These calculated values have been blurred a little, so none is exact

approximate HSE06 predicts that an extra H atom between lattice sites immediately neighbouring one O atom in an interstitial position in monoclinic HfO2 has a neutral binding energy of 3.46 eV.
approximate HSE06 predicts that a complex of an extra, interstitial nitrogen atom and an extra, interstitial nitrogen atom in wurtzite GaN has a binding energy when E_F lies at mid-gap of 1.71 eV.
approximate HSE06 gives Be on C's site next to Ge on C's site in diamond a location of ε(0/-1) above the valence band edge of 3.56 eV.
approximate HSE06 gives a complex of substitutional Be on the Ga sublattice and Ga at an As site in zinc-blende GaAs (F-43m) a ε(+1/0) − E_V of 0.21 eV.